Estimates from a network trained on simulations for materials that may not exist.

[ML-r2SCAN] CaB2S4 (space group P21/c, no. 14): polaron-renormalized electron effective mass = 2.74 m₀
[ML-r2SCAN] Na(H2TeO3)(HTeO3) (space group Pc, no. 7): polaron-renormalized electron effective mass = 5.0 m₀
[ML-r2SCAN] Sr3La4O9 (space group R3): polaron-renormalized electron effective mass = 1.00 m₀
[ML-r2SCAN] Cd3GaAlSe6 (space group R3, no. 146): polaron-renormalized electron effective mass = 0.182 m₀
[ML-r2SCAN+rVV10 and r2SCAN] SrYSbTe (space group R3m, no. 160): polaron-renormalized electron effective mass = 0.355 m₀
[ML-r2SCAN] Ag2Al2Sb2O7 (space group P-43m, no. 215): polaron-renormalized electron effective mass = 1.32 m₀
[ML-r2SCAN] Zn3TeSe2 (space group Cc, no. 9): polaron-renormalized electron effective mass = 0.130 m₀
[ML-r2SCAN] Ba2SnO4 (space group Imma): polaron-renormalized electron effective mass = 0.57 m₀
[ML-r2SCAN+rVV10 and r2SCAN] CdIn2Te2SeO (space group P-1, no. 2): polaron-renormalized electron effective mass = 0.149 m₀
[ML-r2SCAN+rVV10 and r2SCAN] In2SiTe (space group I-42d): polaron-renormalized electron effective mass = 0.058 m₀
[ML-r2SCAN+rVV10 and r2SCAN] RaMg2As2 (space group P-3m1, no. 164): polaron-renormalized electron effective mass = 0.44 m₀
[ML-r2SCAN+rVV10 and r2SCAN] Ba3Al3As5 (space group R-3c): polaron-renormalized electron effective mass = 2.91 m₀